ML estimates for real and hypothetical materials (not first-principles results):

ML-r2SCAN meta-GGA run on FeTi6Ge2 (space group P-62m) finished: best-axis ρλ = 9.8 ×10⁻¹⁶ Ω m²